Rough figures, taken from calculations and perturbed at random

According to approximate hybrid DFT (HSE06), a boron-for-silicon substitution in 3C-silicon carbide (F$\bar{4}$3m) (remark: at or just beyond a band edge in HSE06) has an E(+/0) - E$_{VBM}$ of 0.14 eV.

At the approximate hybrid DFT (HSE06) level, the complex formed by carbon on a lattice site and nitrogen in an interstitial position in c-silicon shows a pairing energy for (C$_{\mathrm{Si}}$-N$_{\mathrm{i}}$)$^{+}$ from C$_{\mathrm{Si}}^{0}$ + N$_{\mathrm{i}}^{+}$ (energy cost of separating the pair) of 0.74 eV.

At the approximate hybrid DFT (HSE06) level, the complex formed by a scandium-for-hafnium substitution and hydrogen in an interstitial position in ferroelectric orthorhombic hafnia shows a pairing energy for (Sc$_{\mathrm{Hf}}$-H$_{\mathrm{i}}$)$^{+}$ from Sc$_{\mathrm{Hf}}^{0}$ + H$_{\mathrm{i}}^{+}$ (energy cost of separating the pair) of 0.27 eV.

At the approximate hybrid DFT (HSE06) level, a calcium divacancy in cubic calcium fluoride (remark: the host may rearrange around v_Ca–v_Ca(-2); v_Ca–v_Ca(-3) may not be converged) shows an E(2-/3-) - E$_{VBM}$ of 3.08 eV.

According to approximate hybrid DFT (HSE06), the complex formed by a zinc-for-aluminum substitution and an aluminum vacancy in alpha-aluminum oxide (R$\bar{3}$c) (remark: Zn_Al–v_Al can rearrange into a lower defect) has an E(-/2-) - E$_{VBM}$ of 1.95 eV.

At the approximate hybrid DFT (HSE06) level, the complex formed by a beryllium-for-gallium substitution and a manganese-for-gallium substitution in alpha-gallium(III) nitride shows an E(0/-) - E$_{VBM}$ of 1.44 eV.

According to approximate hybrid DFT (HSE06), the complex formed by a lithium-for-gallium substitution and a nitrogen-for-oxygen substitution in β-gallium(III) oxide (remark: Li_Ga–N_O(+5) has rearranged away from the named sites; the host may rearrange around Li_Ga–N_O(+5); Li_Ga–N_O(+5) may not be converged) has a pairing energy for (Li$_{\mathrm{Ga}}$-N$_{\mathrm{O}}$)$^{5+}$ from Li$_{\mathrm{Ga}}^{+}$ + N$_{\mathrm{O}}^{4+}$ (energy cost of separating the pair) of 3.63 eV.

At the approximate hybrid DFT (HSE06) level, the complex formed by a carbon-for-oxygen substitution and a silicon-for-zirconium substitution in monoclinic zirconium dioxide (P2$_{1}$/c) shows a pairing energy for (C$_{\mathrm{O}}$-Si$_{\mathrm{Zr}}$)$^{2+}$ from C$_{\mathrm{O}}^{2+}$ + Si$_{\mathrm{Zr}}^{0}$ (energy cost of separating the pair) of 3.03 eV.

According to approximate hybrid DFT (HSE06), boron diffusing interstitially in bixbyite yttria (charge state +3) has a 3D migration energy barrier E$_{m}$ of 2.15 eV.

At the approximate hybrid DFT (HSE06) level, the complex formed by a fluorine-for-oxygen substitution and a molybdenum-for-indium substitution in bixbyite indium(III) oxide shows an E(3+/2+) - E$_{VBM}$ of 1.69 eV.

According to approximate DFT (r2SCAN), lanthanum diffusing interstitially in zinc blende ZnSe (charge state +3) has a 3D migration energy barrier E$_{m}$ of 0.98 eV.

According to approximate hybrid DFT (HSE06), the complex formed by nitrogen on a lattice site and phosphorus on a lattice site in diamond (carbon) has an E(+/0) - E$_{VBM}$ of 2.94 eV.

According to approximate hybrid DFT (HSE06), N on O's site next to Ti on Mg's site in MgO (Fm-3m) has an E(+/0) - E$_{VBM}$ of 3.84 eV.

According to approximate hybrid DFT (HSE06), the complex formed by a boron-for-aluminum substitution and a scandium-for-aluminum substitution in wurtzite aluminum nitride has an E(+/0) - E$_{VBM}$ of 0.71 eV.

At the approximate DFT (r2SCAN) level, fluorine diffusing interstitially in rutile germania (charge state +1) shows a barrier to migration in the [1 $\bar{1}$ 0] direction of 1.63 eV.

According to approximate hybrid DFT (HSE06), the complex formed by an aluminum-for-zinc substitution and a sulfur vacancy in cubic zinc sulphide has a pairing energy for E$_{F}$ = E$_{v}$ + E$_{g}$/2 (energy cost of separating the pair) of -0.52 eV.